Estimated by a model fitted to DFT

## 4H-SiC, In(i) diffusion, q=+3
surrogate r2SCAN meta-GGA results
migration barrier: 2.28 eV